{"formula": "Li2AgAsS4", "sg": "I-4, #82", "case": "Ag_As", "xc": "ML-DD-RSH-CAM", "remark": "further charges may be stable", "acceptor ionization energy (0/1−) [eV]": 1.56}
{"formula": "C6H6AgNO3S(100) surface", "sg": "P21/c, #14", "case": "from the bulk band edges", "xc": "ML-r2SCAN+rVV10", "IP [eV]": 5.29}
{"formula": "Cu (111)/single-layer antimonene junction", "xc": "ML-r2SCAN+rVV10 with HSE06 band edges", "remark": "this method failed a lab check", "ΦBn [eV]": 0.69}
{"formula": "interface of SrHfxSn1−xO3 (x = 0.75) with SrZrxHf1−xO3 (x = 0.25) on SrHfO3(001)", "xc": "an ML model of a dielectric-dependent hybrid + SOC", "remark": "this method failed a lab check", "conduction band lineup (second layer measured from the first layer) [eV]": -0.30}
{"formula": "H-terminated diamond (001) covered by ScSi", "xc": "ML-r²SCAN", "interfacial energy σ [J m⁻²]": 1.64}
{"formula": "MnGeI4", "sg": "C2/m", "xc": "ML-r2SCAN+U+rVV10", "hole effective mass [m_e]": 1.00}
{"formula": "CrBi2", "sg": "R-3m", "case": "neutral Bi vacancy, Bi-rich", "xc": "ML-r²SCAN", "E_f [eV]": 1.19}
{"formula": "Cu6GeWSe8", "sg": "P63mc, #186", "case": "Cu_Ge + Ge_Cu antisite pair, charge: 0", "xc": "ML-r2SCAN+rVV10", "energy cost of swapping two nearby atoms [eV]": 2.10}